According to ML-r²SCAN+U, MgHfWO6 (space group P42nm) (at 300 K) has a monoisotopic lattice thermal conductivity of 6.1 W/mK. According to ML-DFT-HSE06, Cs3V5O14 (space group #157) has an estimated energy band gap of 3.53 eV.